Surrogate-model predictions for known or invented materials:

Task: estimate the ML-r²SCAN result for In2HfO5 [No. 1] (remark: without LO-TO splitting).
Answer: highest zone-center phonon frequency 732 cm-1

Task: estimate the ML-r²SCAN result for AgCu2MnO4 [No. 121] (remark: without LO-TO splitting).
Answer: highest zone-center phonon frequency 650 cm-1

Task: estimate the ML-r2SCAN+U result for copper metagermanate (CuGeO3) [No. 148] (remark: without LO-TO splitting).
Answer: highest zone-center phonon frequency 881 cm-1

Q: What does ML-r²SCAN give for rubidium difluoroiodate (RbIO2F2) [No. 29] (remark: without LO-TO splitting)?
A: The highest zone-center phonon frequency is 861 cm-1.

Q: What does ML-r2SCANh give for Be2ZnSe3 [Cmc21] (remark: without LO-TO splitting)?
A: The highest zone-center phonon frequency is 538 cm-1.

Q: What does ML-r²SCAN give for CuGeSiSe4 [I-4] (remark: without LO-TO splitting)?
A: The highest zone-center phonon frequency is 407 cm-1.

Task: estimate the ML-r²SCAN result for LaB3V4O16 [No. 21] (remark: without LO-TO splitting).
Answer: highest zone-center phonon frequency 1142 cm-1

Q: What does ML-r2SCAN+rVV10 give for LaNiSi [P4/nmm] (remark: without LO-TO splitting)?
A: The highest zone-center phonon frequency is 321 cm-1.

Task: estimate the ML-HSE06+D3 result for MgSbS2Cl [No. 11] (remark: without LO-TO splitting).
Answer: highest zone-center phonon frequency 391 cm-1

Task: estimate the ML-r2SCAN+rVV10 result for C14H8I2N4 [No. 14] (remark: without LO-TO splitting).
Answer: highest zone-center phonon frequency 3168 cm-1

Task: estimate the ML-r2SCAN0 result for PdPtSbO6 [No. 15] (remark: without LO-TO splitting).
Answer: highest zone-center phonon frequency 690 cm-1

Task: estimate the ML-r2SCANh result for Li2HgSnTe4 [No. 121] (remark: without LO-TO splitting).
Answer: highest zone-center phonon frequency 317 cm-1

Task: estimate the ML-r2SCAN+rVV10 result for Bi2PSe3 [No. 164] (remark: without LO-TO splitting).
Answer: highest zone-center phonon frequency 390 cm-1

Q: What does ML-r2SCAN+U give for Ca3FeTe4 [No. 215] (remark: without LO-TO splitting)?
A: The highest zone-center phonon frequency is 215 cm-1.

Q: What does ML-r²SCAN give for ZnInSbTe [Pca21] (remark: without LO-TO splitting)?
A: The highest zone-center phonon frequency is 189 cm-1.

Q: What does ML-r²SCAN give for dizirconium silicide (Zr2Si) [No. 140] (remark: without LO-TO splitting)?
A: The highest zone-center phonon frequency is 352 cm-1.